Surrogate-model predictions

monoclinic HfO2, substitutional Se on the O site as a nearest neighbour of Li occupying one Hf site / ML-estimated HSE06 (remark: shallow levels aren't counted) / location of ε(+3/+1) above the valence band edge 1.65 eV
zinc-blende GaP, -1 state of interstitial Br atoms / surrogate r2SCAN / long-range migration barrier 0.92 eV
bixbyite In2O3 [Ia-3], Mg at an In site beside Cu at an In site / ML-estimated HSE06 / binding energy of the complex formed via Cu_In(-2) + Mg_In(-1) → Cu_In–Mg_In(-3) -0.74 eV
zinc-blende CdTe, +1 state of Sn(i) / estimated r2SCAN / migration barrier 0.72 eV
rutile TiO2 [P42/mnm], Mg on the Ti sublattice adjacent to Se on the O sublattice / ML-estimated HSE06 (remark: shallow levels aren't counted) / +4/+2 charge-state transition energy above the VBM 0.6 eV
rhombohedral LaAlO3, Mg at an Al site paired with a C_i interstitial / estimated HSE06 / fixed-charge binding energy (q = -1) 0.35 eV
baddeleyite (ZrO2), Ga substituting for O paired with an O_i interstitial / ML-predicted HSE06 (remark: shallow levels aren't counted) / -3/-4 level relative to the VBM 4.76 eV
TiN, W_N–V_N pair, rock-salt / estimated r2SCAN / migration barrier 3.67 eV
silicon carbide (SiC) [P6₃mc, hexagonal], vanadium hopping between interstitial positions, 4H, charge state +3 / surrogate hybrid DFT (HSE06) / migration barrier 2.84 eV
c-Si, Ag_Si substitution next to a Se atom occupying a Si site / estimated HSE06 / binding energy for all-neutral constituents 2.24 eV
zinc-blende AlAs, Si on Al's site next to interstitial Co / estimated HSE06 (remark: shallow levels aren't counted) / E_C − ε(+1/0) 0.22 eV
bulk hexagonal BN, substitutional Lu on the B sublattice paired with Zn replacing a B atom / estimated HSE06 / binding energy in the neutral charge state 0.96 eV
hexagonal La2O3 [P-3m1], Nb on La's site next to Sr on La's site / surrogate HSE06 / energy gain upon Nb_La(-2) + Sr_La(-1) → Nb_La–Sr_La(-3) -0.05 eV
zinc-blende ZnS, -1 state of the Sc_Zn-V_Zn pair / estimated r2SCAN / rate-limiting migration barrier 1.46 eV
wurtzite GaN [P63mc], substitutional P on the Ga sublattice paired with a Ga atom at an interstitial site / estimated HSE06 / energy gain upon P_Ga(0) + Ga_i(+1) → P_Ga–Ga_i(+1) 2.29 eV
2H-MoS2 [P63/mmc], nearest-neighbour configuration of C occupying one S site and a single Zr atom replacing Mo / ML-HSE06 / pair binding energy at total charge 0 0.77 eV